A machine-learned model estimated all of the following values to approximate the stated functional; they are not calculations or measurements. Some random noise has been added.

The ML-predicted HSE06 hybrid DFT prediction for the E$_b$ (neutral defects, isolated defects minus complex) of the complex formed by Hf at an interstitial site and Ag at an interstitial site in zinc-blende GeSi (No. 216, an ordered alloy) is 1.0 eV.
The ML-predicted r²SCAN+rVV10 data give the work of separation for a layer of Sn (100) on a substrate of antifluorite-structured Li2O (111) with 0.92 ML of H sandwiched between them (remark: this method failed a lab check: a work of adhesion's change between two substrates) as 0.4 J m⁻².
For a system consisting of the (F_{i}–C_{Se}) defect complex in zinc-blende ZnSe (F-43m, No. 216), the ML-predicted HSE06 hybrid DFT binding energy Eb for neutral defects (positive means attraction) is 1.70 eV.
The ML-predicted HSE06 hybrid DFT functional places the binding energy (positive if they attract) (between neutral defects) for a Fe–Sn defect pair (Fe<sub>i</sub>–Sn<sub>Ge</sub>) in zinc-blende Si<sub>0.5</sub>Ge<sub>0.5</sub> (an ordered alloy) at 0.5 eV.
The ML-predicted r2SCAN meta-GGA functional places the segregation energy (dopant energy at the best interface site minus that inside the semiconductor) for the Mn_i defect in the interfacial region of ScPd2Ga/Ge (001) (remark: an idealized interface) at -2.46 eV.
With exchange and correlation described by ML-predicted HSE06 hybrid DFT, the attachment energy (one extra neutral interstitial joining a neutral cluster, positive if bound) for the complex formed when an interstitial C atom joins a monovacancy with four C substituted in its first shell in Ge is about 3.6 eV.
The short answer is that the ML-predicted HSE06 hybrid DFT interstitial trapping energy for the B interstitial held at the dopant-decorated vacancy N4V in silicon-I (remark: all defects neutral) is about 3.16 eV.
The ML-predicted r2SCAN meta-GGA number for the work of separation (relaxed, with the impurity staying on whichever surface gives the lower energy) of the Pd (111)/HfO2 (210) (polar orthorhombic hafnia type) interface with a sheet density of 7.9e14 N atoms per cm² (remark: not checked against measurements) is about 0.0 J m⁻².
The entry for a pair made of substitutional ruthenium and substitutional strontium (RuGe–SrGe) in diamond-cubic Ge records the ML-predicted HSE06 hybrid DFT binding energy (positive if they attract) (between neutral defects) as 1.4 eV.
ML-predicted r2SCAN meta-GGA best-site segregation energy for the Pb/Si (001) heterointerface hosting a single Au interstitial (remark: an idealized interface): -2.7 eV.
This section concerns the In_Ge-Hf_Ge associate in diamond-cubic germanium, whose binding energy of the complex (> 0 is attractive) for neutral pair from neutral constituents in ML-predicted HSE06 hybrid DFT is -0.4 eV.
Evaluating the segregation energy (energy change on moving the dopant from inside the semiconductor to its most stable interface site) for substitutional Sb on the Si site at the interface of NiSi2 on SiGe (110) (remark: an idealized interface) with ML-predicted r2SCAN meta-GGA gives about -0.5 eV.
The entry for the interface between Na (110) and fluorite-structured SrF2 (111) containing 12.5 atoms/nm² of S (remark: not checked against measurements) records the ML-predicted r2SCAN meta-GGA relaxed work of separation (cost per unit area of detaching the film, with the impurity on the more favourable face) as 0.30 J m⁻².
Here the binding energy of the complex (neutral defects, energy cost of separating the pair) for the silicon-zirconium pair (SiSn–ZrSn) in tetragonal stannous oxide is given by ML-predicted HSE06 hybrid DFT as 0.02 eV.
Evaluating the binding energy (neutral pair from neutral constituents, isolated defects minus complex) for zinc on the beryllium site paired with silicon on the oxygen site in wurtzite beryllia (P63mc) with ML-predicted HSE06 hybrid DFT gives 0.79 eV.
In the case of the RuAl (110)/W-terminated tungsten carbide-structured WC (0001) boundary decorated with C at 0.29 monolayer coverage (remark: not checked against measurements), the relaxed film-substrate work of separation from ML-predicted r2SCAN meta-GGA is 4.5 J m⁻².
ML-predicted r2SCAN meta-GGA segregation energy (final minus initial energy as the dopant leaves the semiconductor interior for the best interface site) for an interface between a-Hf2La2O7 and Si (001) containing an extra Ni atom between lattice sites (remark: an idealized interface; a learned potential made the glass): 0.1 eV.
Modelling a pair made of a Be substitutional and a Ta substitutional in silicon with ML-predicted HSE06 hybrid DFT, one finds that the binding energy (positive if they attract) (between neutral defects) is about 2.0 eV.
